Short answer: ML-estimated lattice parameter a of CsMgN₃O₆ [R3] is 6.9 angstroms.
Rh₀.₂Ir₀.₈Te₁.₆₃ (space group P-3m1) / ML-estimated a-axis length / 3.952 Å
CuFe₂ITe₃ [I-4] possesses an ML-estimated lattice constant a of 7.6 angstroms.